Estimated by a model fitted to DFT

| crystal | space group | case | method | pairing energy for Fermi level in the middle of the gap (energy released on pairing) [eV] |
|---|---|---|---|---|
| o-HfO2 | #29 | substitutional strontium impurity at the hafnium site paired with a substitutional nickel impurity at the hafnium site (Sr_Hf–Ni_Hf) | ML-estimated HSE06 | -0.24 |
| tetragonal SrTiO3 | - | substitutional beryllium impurity at the strontium site paired with a substitutional beryllium impurity at the strontium site (Be_Sr–Be_Sr) | ML-estimated HSE06 | 0.09 |